Estimates, from a fitted model

# ML-estimated high-frequency dielectric constant; ML-estimated heat of formation [eV/atom]
TlGaS$_{1.2}$Te$_{0.8}$: 8, -0.58
Cu$_{2}$ZnSnS$_{0.67}$Se$_{3.33}$: 9, -0.49
rhombohedral SbFeO$_{3}$ (R-3, No. 148): 5.0, -1.6
Ni$_{0.8}$Co$_{0.2}$Cr$_{2}$S$_{4}$: 13, -0.8
LiBrO3: 3.0, -0.74
K$_{2}$ZnGeSe$_{4}$: 5.0, -1.0
Sc$_{2}$Te$_{2.82}$S$_{0.18}$: 11, -1.4
Ag$_{5}$Bi$_{2}$I$_{11}$: 6.9, -0.35
Cd$_{4}$InGaSe$_{5}$S$_{2}$: 6.0, -0.72
triclinic Na$_{6}$Cu$_{9}$As$_{8}$O$_{32}$ (P-1, No. 2): 3.2, -1.4
MgCo2S4 (Fd-3m): 9, -0.76
Zn$_{0.88}$Mn$_{0.12}$Se: 6.1, -0.9
Tb2Ti2SiO9: 4.3, -3.5
Sn2Fe2Te4S: 16, -0.28
Ga$_{2}$Te$_{4}$Co: 10, -0.38
cubic Cs$_{0.8}$K$_{0.2}$F (Fm-3m, No. 225): 2.2, -2.9
ZnCr$_{6}$S$_{10}$: 9, -0.9
ZnMoS4: 6.1, -0.62
TlAlS$_{2}$: 6.0, -1.0
AlVO4: 3.8, -2.8
Ni$_{2}$ZnSnSe$_{4}$: 14, -0.45
Ge$_{3}$(AlO$_{3}$)$_{4}$: 2.8, -2.8
Hf2Yb2O7: 4.1, -3.8
Zn$_{0.35}$Cr$_{2}$Cu$_{0.65}$Se$_{4}$: 10, -0.67